Predictions of a model fitted to DFT for real and hypothetical materials.

crystal & symmetry & theory & mean atomic volume [Å³/atom] \\
\hline
cubic K$_7$RaMo$_8$O$_{24}$ & Pm-3m, #221 & ML-r2SCAN meta-GGA & 12.2 \\